Estimates, from a fitted model

Columns: ML-estimated compression modulus [GPa]; ML-estimated formation enthalpy [eV atom⁻¹]; ML-estimated point of fusion [K]
Be₀.₃Zn₀.₇Te, 54, -0.55, 1390
H2Ca(RuO3)2, 110, -1.5, 1216
Ba₂DySi₂HO₈, 90, -3.2, 1735
La₂Au, 47, -0.56, 1234
C2/c Dy(BS₂)₃, 57, -1.0, 1220
IrRu₄, 320, -0.01, 2452
cobalt dihydride, 140, 0.03, 869
BaCa₂MnGe₂O₈, 90, -2.7, 1699